Output of a DFT surrogate for real and hypothetical materials (not first-principles results)

When glassy Hf–Al–O–N (26.8 at.% Hf, 12.6 at.% Al, 37 at.% O and 23.6 at.% N) is calculated with ML-r2SCAN+rVV10 (remark: a learned potential made the glass), the formation energy is -2.76 eV/atom.
We ran ML-r2SCAN+U on a neutral V_O center in monoclinic Al3Ni2Li3O8 (No. 12) (oxygen chemical potential at its upper limit) and found that its defect formation energy is 6.21 eV.
When tetragonal SnHfO4 (No. 141) is calculated with ML-r²SCAN, the hole mass is 2.40 m_e.
When the (001) surface plane of tetragonal Zn2Y3Ca (No. 123) is calculated with ML-RPBE, the adsorption energy of O by RPBE is -2.93 eV.
We ran ML-r²SCAN on a neutral Nb vacancy in Nb6Mo5Ir (Immm) (Nb-rich) and found that its defect formation energy is 3.58 eV.
When an Al_Zn center in tetragonal Zn2TeSe (No. 122) is calculated with ML-r2SCAN+rVV10 with HSE06 band edges (remark: further charges may be stable), the transition level above valence band (+1/0) is 2.26 eV.
We ran ML-r2SCAN+rVV10 with HSE06 band edges on the rhombohedral RbErO2(10-14)/cubic PbSe(100) heterointerface (remark: 4f levels left out) and found that its valence offset (film less substrate) is -1.86 eV.
When cubic Ir4NbMg (No. 216) is calculated with ML-r²SCAN, the energy of formation is -0.39 eV/atom.